{"formula": "single-layer Bi2Te3 on a graphite electrode", "xc": "ML-r2SCAN+rVV10", "ideal work of separation (unrelaxed) [J/m^2]": 0.26}
{"formula": "single-layer InSe on an AuIn2(111) electrode", "xc": "ML-r2SCAN+rVV10", "ideal work of separation (unrelaxed) [J/m^2]": 0.34}